Approximate values: calculated results with some random noise added.

This section concerns the InAs₀.₈₁₂₅P₀.₁₈₇₅/InAs heterojunction, pseudomorphic on InAs₀.₈₇₅P₀.₁₂₅(001), whose CBM of the second layer relative to the first layer in approximate HSE06 + SOC is about -0.19 eV.
Approximate HSE06 predicts the interface segregation energy with respect to a bulk-like site in GaAs for Al- or Ga-site Ge at the Al₀.₂₅Ga₀.₇₅As-on-GaAs(001) interface (sheet concentration of 1.56×10¹⁴ atoms/cm²) to be -0.03 eV.
Approximate HSE06 E_c − ε(0/1−) for a Ge dopant on a Si site complexed with interstitial C in 4H-silicon carbide: 1.0 eV.
The approximate PBE0 data give the ε(1+/0) − E_v for a Mg dopant on a Ga site complexed with a Mg dopant on a Ga site in beta-gallium oxide as 1.1 eV.
Approximate r²SCAN with HSE06 band edges | Hf₄CuSi₄ on Ge(001) (remark: this method failed its lab check) | Φ_Bn | about 0.18 eV
If approximate HSE06 is used for a Ge dopant on a Zr site complexed with a Sc dopant on a Zr site in monoclinic zirconia (P2₁/c, no. 14), the resulting complex binding energy (neutral pair from neutral constituents, isolated defects minus complex) is 0.2 eV.
With approximate r²SCAN, the E_m (3D) for migration of the K interstitial in zinc-blende indium phosphide (F4̄3m, no. 216, singly positive) is about 1.2 eV.
System: a Sn dopant on a Hf site complexed with a vacant Hf site in monoclinic hafnium oxide (P2₁/c, no. 14) (remark: the host may rearrange around Sn_Hf–v_Hf(-1); the host may rearrange around Sn_Hf–v_Hf(-2); Sn_Hf–v_Hf can rearrange into a lower defect); functional: approximate PBE0; ε(1−/2−) − E_v: about 2.2 eV.
Entry for the Al–vacancy pair moving on the Cu sublattice in fcc copper (Fm3̄m, no. 225): approximate r²SCAN highest solute-jump saddle-point energy E_sp = about 0.63 eV.
Our approximate r²SCAN estimate of the complex binding energy ((N_{O}-Ta_{Hf})• from N_{O}× + Ta_{Hf}•, isolated defects minus complex) for N on O's site next to Ta on Hf's site in HfO2 (Pca21) is 0.1 eV.
Checked the approximate HSE06 complex binding energy (neutral pair from neutral constituents, isolated defects minus complex) for a Mg dopant on an In site complexed with a W dopant on an In site in bixbyite indium oxide (Ia3̄, no. 206) and got 3.04 eV.
For a system consisting of As on N's site next to Li on Ga's site in wurtzite GaN (P63mc) (remark: As_N–Li_Ga can rearrange into a lower defect), the approximate HSE06 complex binding energy (n-type limit, E_F = E_c, isolated defects minus complex) is 0.55 eV.
The approximate r²SCAN+rVV10 unrelaxed work of separation W_sep for the TaN(100)/PdSe₂ monolayer contact (remark: the sheet didn't stay whole) is 3.9 J m⁻².
